Cu2ZnGeTe4 [I-4, #82], substitutional Al impurity at the Ge site; ML-r2SCAN+rVV10 with HSE06 band edges (remark: further charges may be stable); E(1-/0) - E_VBM: 0.02 eV
Fe6CN2 [C2/m, #12]; ML-DFT-r2SCAN; modulus of rigidity: 83 GPa
Na2MgBr4 [I4/mmm, #139]; ML-DFT-r2SCAN; valence-band hole effective mass: 2.12 m₀
ZrMo2O8 [C2/m], at 300 K; ML-r2SCAN+rVV10; isotopically pure lattice thermal conductivity: 2.31 W/m-K